Predictions of a model fitted to DFT for real and hypothetical materials (not simulated directly).

Crystal	Space group	Functional	Estimated offset of the absorption onset above the band gap [eV]
PaTlNaCl₆	P3̄1c, no. 163	ML-r²SCAN+rVV10 shifted to the HSE06 gap	1.493
RuZr₂Sb₂	R3m, no. 160	ML-r²SCAN shifted to the HSE06 gap	0.617
GaIn₂H₃O₆	Cmc2₁, no. 36	ML-r²SCAN+U+rVV10 shifted to the HSE06 gap	0.278
KMgBF6	Imma	ML-r²SCAN shifted to the HSE06 gap	0.477
Y₈Pb₃S₁₅	C2/c, no. 15	ML-r²SCAN+rVV10 shifted to the HSE06 gap	0.376
Al₂Cs₇Sb₅	P2₁/m, no. 11	ML-r²SCAN+rVV10 shifted to the HSE06 gap	0.216
GaY₃O₆	Cmc2₁, no. 36	ML-r²SCAN shifted to the HSE06 gap	0.219
Ba2YbVO6	Fm-3m	ML-r²SCAN shifted to the HSE06 gap	0.143